Estimated by a model fitted to DFT

Within ML-HSE, the K_{Hf}-Ba_{Hf} associate in monoclinic hafnia [P2₁/c] (remark: shallow levels aren't counted) is found to have a charge-state transition level (3−/5−) referenced to the VBM of 2.57 eV.